Compound; Symmetry; Case; Functional; Ionization energy [eV]
MgSrO2; Pmmn; (012) surface; ML-r2SCAN; 4.0
BaSnN₂; R3̄m; (0001) surface plane; ML-r2SCAN+rVV10; 1.7
KAgNpS₃; Cmcm; (111) surface plane; ML-r2SCAN+rVV10; 4.6
Ag2BiSbSe4; P21/c; (120) surface; ML-r2SCAN; 5.0
Sn2ZnSe3; Cmc21; (100) surface; ML-r2SCAN; 5.0
Zr₄Si₅O₁₈; C2/c; (103) surface plane; ML-r2SCAN; 7.3
Sr₃Ge₂O₇; P1̄; (011) surface plane; ML-r2SCAN+rVV10; 5.7
InUF5; Cmce; (221) surface; ML-r2SCAN; 5.0